## TiTcRhSn intermetallic (space group Amm2)
ML-r2SCAN meta-GGA results
modulus of elasticity in shear: 86 GPa

## Pd5AuAl6 intermetallic (space group P4/mnc)
ML-r2SCAN meta-GGA results
modulus of elasticity in shear: 51 GPa

## strontium neodymium oxide Sr7Nd7O24 (space group P6_3/mmc)
ML-r2SCAN+rVV10 results
modulus of elasticity in shear: 45.1 GPa

## La5As3Te2 (space group P-3m1)
ML-r2SCAN meta-GGA results
modulus of elasticity in shear: 36.9 GPa

## Na2Sr4(O2)5 (space group P2_1/c)
ML-r2SCAN meta-GGA results
modulus of elasticity in shear: 33.2 GPa

## Sr2GaBi5 intermetallic (space group I4/mmm)
ML-r2SCAN+rVV10 results
modulus of elasticity in shear: 12.6 GPa

## YZn8 intermetallic (space group I4/mmm)
ML-r2SCAN meta-GGA results
modulus of elasticity in shear: 29.3 GPa

## YHfBi intermetallic (space group P-6m2)
ML-r2SCAN+rVV10 results
modulus of elasticity in shear: 42.7 GPa

## MoTiBC (space group Cmcm)
ML-GGA-PBEsol results
modulus of elasticity in shear: 192 GPa

## magnesium beryllium oxide Mg26BeO27 (space group Fm-3m)
ML-r2SCAN+rVV10 results
modulus of elasticity in shear: 138 GPa

## Ni5Zn intermetallic (space group P4/mmm)
ML-r2SCAN meta-GGA results
modulus of elasticity in shear: 89 GPa

## Ba4MnCu4Ge3Te12 (space group Cmcm)
ML-r2SCAN meta-GGA results
modulus of elasticity in shear: 18.4 GPa